Properties predicted by machine learning for materials that may not exist:

Task: estimate the ML model of a dielectric-dependent hybrid with spin–orbit coupling result for the CaTiO<sub>3</sub>/CaTi<sub>0.5</sub>Hf<sub>0.5</sub>O<sub>3</sub> heterojunction, coherently strained to (001)-oriented YAlO<sub>3</sub> (remark: this method failed a lab check).
Answer: electron barrier from the first layer into the second 0.8 eV